## niobium hafnium oxide (Nb2Hf3O11) in P2_12_12, orthorhombic
ML-DFT-r2SCAN results
E_coh: 7.36 eV/atom

## YAg13Sb2Te6 in R3m, rhombohedral
ML-DFT-r2SCAN results
E_coh: 2.93 eV/atom

## VFe2Si5Ir4Rh9 in Pmm2, orthorhombic
ML-DFT-r2SCAN results
E_coh: 6.05 eV/atom

## La6Pd2Ir intermetallic in Immm, orthorhombic
ML-DFT-r2SCAN results
E_coh: 4.92 eV/atom

## lanthanum calcium selenide (LaCa4Se6) in Cmcm, orthorhombic
ML-r2SCAN+rVV10 results
E_coh: 4.84 eV/atom

## Re3BIr3S2N in I4/m
ML-DFT-r2SCAN results
E_coh: 6.44 eV/atom

## CsClF6 in R-3m, rhombohedral
ML-DFT-r2SCAN results
E_coh: 2.18 eV/atom

## palladium gold rhenium nitride (PdAuRe2N4) in P-6m2, hexagonal
ML-DFT-r2SCAN results
E_coh: 5.25 eV/atom

## La5Mg4Ru intermetallic in P4/mmm, tetragonal
ML-DFT-r2SCAN results
E_coh: 3.43 eV/atom

## SrBiTeO6 in Fmmm, orthorhombic
ML-DFT-r2SCAN results
E_coh: 4.14 eV/atom

## Sc7Ga intermetallic in R3m, rhombohedral
ML-DFT-r2SCAN results
E_coh: 4.02 eV/atom

## Ti2NiRh intermetallic in I4/mmm, tetragonal
ML-DFT-r2SCAN results
E_coh: 5.40 eV/atom

## ZrFe4Ni3Sn2Ir10 in P4/mmm, tetragonal
ML-DFT-r2SCAN results
E_coh: 6.07 eV/atom

## In2FeCo3 intermetallic in P6_3/mmc, hexagonal
ML-DFT-r2SCAN results
E_coh: 3.80 eV/atom

## BeSc2GeN4 in Pmn2_1, orthorhombic
ML-DFT-r2SCAN results
E_coh: 5.61 eV/atom

## iron fluoride (FeF) in P1, triclinic
ML-DFT-r2SCAN results
E_coh: 4.22 eV/atom